Estimates from a network trained on simulations for possibly hypothetical materials (not first-principles results).

ML-HSEsol run on PbMg16Zn7Se16S8 (Pm) finished: formation energy per atom = -1.2 eV/atom
ML-r2SCAN run on hexagonal Ag2F7HoMg (P-6), Ho–Mg antisite pair, charge: 0 finished: close anti-site pair energy = 1.0 eV
ML-r²SCAN+rVV10 run on Y2O3/Al2O3-doped SiO2 glass (12.2 mol% Y2O3 and 9.8 mol% Al2O3) (remark: a learned potential made the glass) finished: per-atom formation energy = -3.2 eV/atom
ML-r²SCAN+U run on rhombohedral CuF8K2La (R3m) finished: estimated bandgap energy = 2.0 eV
ML-r²SCAN+rVV10 run on trigonal ordered In0.75Ga0.25Te (P31m), (10-10) surface plane, from the bulk band edges finished: ionization potential = 4.7 eV
ML-r²SCAN+rVV10 with HSE06 band edges run on SrWO4(112) (I4_1/a)/Bi2OS2(001) (P4/nmm) junction finished: E_v(SrWO4) - E_v(Bi2OS2) = -2.9 eV
ML-HSE06 + spin-orbit coupling run on In0.5625Al0.3125Ga0.125As/GaP on InP(110) (remark: this method failed a lab check) finished: E_v(In0.5625Al0.3125Ga0.125As) - E_v(GaP) = 0.0 eV
ML-r2SCAN run on amorphous Mo61Ti17Si14Sn8 oxide (remark: a learned potential made the glass) finished: static k value = 12
ML-r2SCAN run on orthorhombic BaBe4Cs4GeO9 (Aea2) finished: shear modulus G = 23 GPa
ML-HSE06 run on tetragonal BNaTe2 (I-42d) finished: static relative permittivity = 11
ML-HSE06 run on monoclinic C8H7BrO4 (P2_1/c), Va_{O} (remark: further charges may be stable) finished: trap level E_t − E_v (0/+) = 0.2 eV
ML-r2SCAN run on Ru3Ti on amorphous HfSiO4 (remark: a learned potential made the glass; this method failed a lab check) finished: effective work function (EWF) = 4.4 eV